rhombohedral Ca2Ti7O16 (R-3, no. 148) by ML-r2SCAN meta-GGA -> m_e* 6.9 m_e
tetragonal KLiS (P4/nmm, no. 129) by ML-r2SCAN meta-GGA -> m_e* 0.37 m_e
K3ScBr6 (P21/c) by ML-r2SCAN+rVV10 -> m_e* 16.5 m_e
triclinic MoRh14O24 (P1, no. 1) by ML-r2SCAN meta-GGA -> m_e* 2.9 m_e
InZr2SiN5 (P21/c) by ML-r2SCAN meta-GGA -> m_e* 1.09 m_e
rhombohedral Cs3RbZn4Co4H24 (R3, no. 146) by ML-r2SCAN meta-GGA -> m_e* 2.27 m_e
monoclinic Ca3Cu3(PO4)4 (P21/c, no. 14) by ML-r2SCAN meta-GGA -> m_e* 18.9 m_e
tetragonal Na4U2P3NO18 (I-4m2, no. 119) by ML-r2SCAN meta-GGA -> m_e* 34 m_e
BaCuInSeS2 (P1) by ML-r2SCAN meta-GGA -> m_e* 0.30 m_e
monoclinic BaYAlS4 (P21/m, no. 11) by ML-r2SCAN+rVV10 -> m_e* 0.66 m_e
monoclinic Rb3K2TlBr6 (C2/m, no. 12) by ML-r2SCAN+rVV10 -> m_e* 0.77 m_e
CaMoF6 (R-3) by ML-r2SCAN meta-GGA -> m_e* 18.8 m_e
Bi2HfO4S (P21/c) by ML-r2SCAN+rVV10 -> m_e* 0.32 m_e
GeTaO4 (P21/m) by ML-r2SCAN meta-GGA -> m_e* 1.83 m_e
BaCa2SnO5 (Pmn21) by ML-r2SCAN meta-GGA -> m_e* 0.45 m_e
monoclinic Sn2(SeO4)F2·H2O (P21/c, no. 14) by ML-r2SCAN+rVV10 -> m_e* 1.42 m_e
monoclinic CuTiTeO5 (C2/m, no. 12) by ML-r2SCAN+rVV10 -> m_e* 5.9 m_e
monoclinic Ba2SrSb2 (P21/c, no. 14) by ML-r2SCAN+rVV10 -> m_e* 1.15 m_e
tetragonal Rb2NiF5 (P4/mmm, no. 123) by ML-r2SCAN+U -> m_e* 7.2 m_e
triclinic Mg3Ta3H4O7F3 (P1, no. 1) by ML-r2SCAN meta-GGA -> m_e* 2.13 m_e
CsTl(SO4)2 (P-3) by ML-r2SCAN meta-GGA -> m_e* 1.51 m_e
cubic Fe3ScO6 (Ia-3, no. 206) by ML-r2SCAN+U -> m_e* 7.4 m_e
triclinic Si13H14ClN5 (P-1, no. 2) by ML-r2SCAN+rVV10 -> m_e* 2.43 m_e
monoclinic Sc3TaO7 (P21, no. 4) by ML-r2SCAN meta-GGA -> m_e* 3.0 m_e
RbCaTiIrO8 (C2/m) by ML-r2SCAN meta-GGA -> m_e* 3.0 m_e
triclinic Sr4ZrAs4 (P-1, no. 2) by ML-r2SCAN meta-GGA -> m_e* 0.90 m_e
cubic Sc3Al2B3O12 (Ia-3d, no. 230) by ML-r2SCAN meta-GGA -> m_e* 3.8 m_e
rhombohedral Sr2CdCoO6 (R-3, no. 148) by ML-r2SCAN+U -> m_e* 1.58 m_e
Sr2Ni2PbO9 (Cmm2) by ML-r2SCAN meta-GGA -> m_e* 2.05 m_e
Bi8H2ClIN2S2Se2 (Pc) by ML-r2SCAN+rVV10 -> m_e* 0.28 m_e
trigonal RbInZrF6 (P-31c, no. 163) by ML-r2SCAN meta-GGA -> m_e* 1.15 m_e
monoclinic RbGaH2AsO4F3 (C2/c, no. 15) by ML-r2SCAN meta-GGA -> m_e* 0.55 m_e